Compound & Theory & Remark & Result \\
\hline
a-SiO$_2$/a-HfO$_2$ (Mo oxide layer, 3.6×10¹⁴ cations cm⁻²) & ML-r²SCAN & a learned potential made the glass; this method failed a lab check; the HfO2 is largely crystalline & ΔVt -0.245 V \\
a-La-Si-Ga-O-N (cation ratio La:Si:Ga = 46:36:18, N/(N+O) = 0.2) & ML-HSE & a learned potential made the glass & predicted gap with tail states 4.27 eV \\